ML estimates:

- Rb3WH7 in P42/mnm: ML-DFT (r2SCAN) mean LO phonon frequency ω_LO 35.5 meV
- Mg3GaN3 in P63/mmc: ML-DFT (r2SCAN) mean LO phonon frequency ω_LO 69.2 meV
- K2O in Fm-3m: ML-r2SCAN+rVV10 and r2SCAN mean LO phonon frequency ω_LO 44.2 meV
- Ba2ScInS5 in Cmc21: ML-r2SCAN+rVV10 and r2SCAN mean LO phonon frequency ω_LO 32.3 meV
- Ca4Ti11O26 in P1: ML-DFT (r2SCAN) mean LO phonon frequency ω_LO 80.5 meV
- Rb2NaGaF6 in P-3m1: ML-DFT (r2SCAN) mean LO phonon frequency ω_LO 35.1 meV
- AgCuHfS3 in Cmcm: ML-DFT (r2SCAN) mean LO phonon frequency ω_LO 25.8 meV
- Sr2Ag2AsP in P-6m2: ML-r2SCAN+rVV10 and r2SCAN mean LO phonon frequency ω_LO 24.1 meV